Machine-learning estimates, not calculations

According to surrogate HSE06, one P atom in place of a host Si atom directly beside the H interstitial in diamond cubic Si (space group Fd-3m) has a binding energy at E_F = the conduction band's bottom of 0.95 eV.
According to ML-HSE06, a complex of beryllium on the carbon site and an extra, interstitial iron atom in 4H-SiC has a binding energy of the neutral pair of 3.64 eV.
According to surrogate HSE06, the +1 state of interstitial Sc atoms in Al2O3 (corundum) has an energy barrier for diffusion (excluding formation) of 2.56 eV.